Estimated by a model fitted to DFT

[surrogate HSE06] monoclinic HfO2 (P21/c), first-neighbour pair formed by the C interstitial and Be on the Hf sublattice (remark: shallow levels aren't counted): E_C − ε(+4/+2) = 5.37 eV
[ML-estimated HSE06] monoclinic ZrO2, C_i interstitial beside La in place of one Zr atom (remark: shallow levels aren't counted): depth of the -1/-2 level below the CBM = 1.4 eV
[ML-estimated HSE06] c-In2O3, nearest-neighbour configuration of Mo substituting for In and the Na_i defect (remark: shallow levels aren't counted): distance of the +4/+3 level below the conduction band = 1.35 eV
[ML-predicted HSE06] θ-Al2O3 (C2/m), interstitial Cu atom next to an interstitial vanadium atom (remark: shallow levels aren't counted): (2+/3+) level's depth below the conduction band minimum = 3.74 eV